Estimates, from a fitted model

Table. ML-estimated fundamental band gap [eV].
Na3MoS4Br 2.65
Cs2CaSe2(H2O)2 3.58
potassium manganese beryllium hydride KMn0.9Be0.1H2 1.84
calcium vanadium oxide Ca0.96V1.04O3 0.78
SrYbY2HO5 2.31
Na2ZnSi1.2Ge0.8Se6 2.60
barium gallium tin sulfide BaGa2SnS6 2.88
cesium tantalum sulfide Cs4Ta2S11 2.47
AgPbSbSe3 0.76
Ba4.94Sr0.06Ga2Se8 2.44
Bi1.5Sb0.5Te2.11Se0.89 0.24
K2Zn3P4O14 5.93
Ni2FeMoO6 1.30
KAsS2 (space group No. 15) 2.17
RbLi0.96Na0.04B2H8 (space group No. 36) 7.28
Ce2Hf2Tl8PbS12 1.23
rubidium vanadium sulfide Rb2V6S6 0.29
Sr3S4AuI 2.08
holmium thulium sulfide HoTm3S6 2.30
sodium gallium selenide NaGa3Se5 2.80
lanthanum gallium oxide La3GaO6 5.09
Ni0.1Ge0.9O 2.60
GdY6ScO12 5.71
Cl3EuHfN 2.28